Surrogate-model predictions

a film of hexagonal tantalum diboride (0001) on cubic strontium fluoride (111) was studied in ML-r2SCAN+rVV10 (remark: this method failed a lab check: work of separation), where its interface separation energy equals 0.6 J m⁻².
a film of tetragonal silver orthosilicate (111) on trigonal beryllium fluoride (10-10) was studied in ML-r2SCAN+rVV10, where its interface separation energy equals 0.9 J m⁻².
Within ML-r2SCAN+rVV10, a film of monoclinic molybdenum dioxide (10-1) on rhombohedral aluminum carbide (0001) (remark: this method failed a lab check: work of separation) is found to have an interface separation energy of 1.2 J m⁻².
a film of FeB-type zirconium monogermanide (010) on orthorhombic Sr2SnS4(100) was studied in ML-r2SCAN+rVV10 (remark: this method failed a lab check: work of separation), where its interface separation energy equals 1.1 J m⁻².